Estimated by a model fitted to DFT

When substitutional Cu on the Zn sublattice paired with Cu replacing a Zn atom in wurtzite ZnO is calculated with ML-HSE06, the complex binding energy, Cu_Zn(0) + Cu_Zn(+1) → Cu_Zn–Cu_Zn(+1) is 0.22 eV.
When F occupying one N site and a single Be interstitial on neighbouring sites in wurtzite GaN [P63mc] is calculated with ML-predicted HSE06, the complex binding energy with E_F at the valence band's top is -1.8 eV.
We ran ML-HSE06 on As on Si's site next to Sn on C's site in 4H-SiC [P63mc] and found that its complex binding energy for total charge +2 is -0.27 eV.
When La occupying one Hf site as a nearest neighbour of the Te-on-O substitution in HfO2 [Pca21] is calculated with ML-estimated HSE06, the binding energy (Fermi level at the host's own trapped hole's level) is 1.17 eV.
When one N atom in place of a host Ge atom in the first coordination shell of the Bi_Ge substitutional defect in diamond-cubic Ge [Fd-3m] is calculated with estimated HSE06, the equilibrium binding energy at the conduction band's bottom is 1.32 eV.
When Hf replacing a Zr atom beside a B_Si substitution in zircon, ZrSiO4 is calculated with estimated HSE06, the binding energy of the neutral pair is 0.09 eV.
We ran surrogate HSE06 on Sn on the Ge site beside La at a Ge site in rutile GeO2 and found that its association energy for La_Ge(-1) + Sn_Ge(0) → La_Ge–Sn_Ge(-1) is -0.07 eV.
We ran ML-predicted HSE06 on the Ge_Si substitutional defect with a vacant Si site as its nearest neighbour in hafnon, HfSiO4 and found that its binding energy (attraction positive) for Ge_Si(-2) + v_Si(-4) → Ge_Si–v_Si(-6) is -1.85 eV.